Machine-learning estimates, not calculations

| formula | symmetry | case | theory | binding energy for n-type limit, EF = Ec (energy cost of separating the pair) [eV] |
|---|---|---|---|---|
| alpha-Al2O3 | R-3c | Sn on Al's site next to Sn on Al's site | ML-predicted hybrid DFT (HSE06) | 0.12 |